* CsH(110) [Fm-3m] on an AlSb(110) [F-43m] substrate: ML-r2SCAN+rVV10 with HSE06 band edges hole barrier from CsH into AlSb -1.71 eV
* Fd-3m Ge(110) on Pm-3m KMgF3(110), fit 2: ML-r2SCAN+rVV10 with HSE06 band edges hole barrier from Ge into KMgF3 6.66 eV
* Rb2S(110) [Fm-3m] on a BP(110) [F-43m] substrate: ML-r2SCAN+rVV10 with HSE06 band edges hole barrier from Rb2S into BP -0.95 eV
* Fm-3m LiCl(100) on I-4 InPS4(100): ML-r2SCAN+rVV10 with HSE06 band edges hole barrier from LiCl into InPS4 -0.37 eV